Predictions of a model fitted to DFT (not calculations).

Cd4Te3Se (space group P-43m) by ML-r2SCAN+rVV10 → electron effective mass 0.101 m_e